Surrogate-model predictions

V (110)/Ni₃P (101) interface
functional: ML-r²SCAN+rVV10
work of separation W_sep: 4.79 J m-2

NbAu₂ (101̄0)/ScB₂ (112̄0) interface
functional: ML-r²SCAN+rVV10
work of separation W_sep: 3.99 J m-2

VTc (111)/hexagonal C (0001) interface
functional: ML-r²SCAN+rVV10
work of separation W_sep: 1.38 J m-2

MoP (101̄0)/MgO (100) interface
functional: ML-r²SCAN+rVV10
remark: this method failed a lab check: work of separation
work of separation W_sep: 0.56 J m-2

MoSi₂ (001)/Th₃N₄ (0001) interface
functional: ML-r²SCAN+rVV10
remark: this method failed a lab check: work of separation
work of separation W_sep: 2.28 J m-2

Sb (0001)/TiO2-ended BaTiO₃ (001)
functional: ML-r²SCAN+rVV10
remark: this method failed a lab check: a work of adhesion's change between two substrates
work of separation W_sep: 0.39 J m-2

Fd-3m Si(110) on Pm-3m K3OI(100)
functional: ML-r²SCAN+rVV10
work of separation W_sep: 1.73 J m-2

TiB₂ (101̄2)/NbPd₃ (001) interface
functional: ML-r²SCAN+rVV10
work of separation W_sep: 4.45 J m-2

Pd₃B (010)/FePt (101) interface
functional: ML-r²SCAN+rVV10
work of separation W_sep: 2.75 J m-2

BaPd (010)/In₆S₇ (001) interface
functional: ML-r²SCAN+rVV10
remark: this method failed a lab check: work of separation
work of separation W_sep: 1.13 J m-2

MgCu₂ (100)/MgS (100) interface
functional: ML-r²SCAN+rVV10
remark: this method failed a lab check: work of separation
work of separation W_sep: 0.84 J m-2

P-43n Ag3PO4(110) on Pnma Na2S5(110)
functional: ML-r²SCAN+rVV10
work of separation W_sep: 0.76 J m-2

Fm-3m SnF3(111) on Pn-3m Cu2O(111)
functional: ML-r²SCAN+rVV10
work of separation W_sep: 0.65 J m-2

BaO (100)/LaN (100) interface
functional: ML-r²SCAN+rVV10
work of separation W_sep: 1.32 J m-2

Re(0001) on Mg-ended MgB2(0001) (aluminium diboride structure)
functional: ML-r²SCAN+rVV10
remark: this method has passed no lab check, and failed one on pairs that react
work of separation W_sep: 3.24 J m-2

Zr₂Se (100)/TmTl (110) interface
functional: ML-r²SCAN+rVV10
work of separation W_sep: 1.8 J m-2

FeCo (110)/Sn₂S₃ (001) interface
functional: ML-r²SCAN+rVV10
remark: this method failed a lab check: work of separation
work of separation W_sep: 1.7 J m-2

Ti₃AlN (111)/Mo (111) interface
functional: ML-r²SCAN+rVV10
work of separation W_sep: 4.43 J m-2

Sr (111)/K-ended KMgF₃ (001)
functional: ML-r²SCAN+rVV10
remark: this method failed a lab check: a work of adhesion's change between two substrates
work of separation W_sep: 0.27 J m-2

ZrOS (110)/LiF (100) interface
functional: ML-r²SCAN+rVV10
work of separation W_sep: 0.59 J m-2

P-4m2 HgCdTe2(112) [zincblende (110)] on R-3m CaCN2(01-12)
functional: ML-r²SCAN+rVV10
work of separation W_sep: 0.33 J m-2

HoTl (100)/WS₂ (0001) interface
functional: ML-r²SCAN+rVV10
remark: this method failed a lab check: work of separation
work of separation W_sep: 1.63 J m-2

P63/mcm Hf5Al3N(0001) on P6/mmm NbB2(0001)
functional: ML-r²SCAN+rVV10
work of separation W_sep: 4.93 J m-2

Ta₂GaC (0001)/hexagonal GaN (112̄0) interface
functional: ML-r²SCAN+rVV10
remark: this method failed a lab check: work of separation
work of separation W_sep: 3.25 J m-2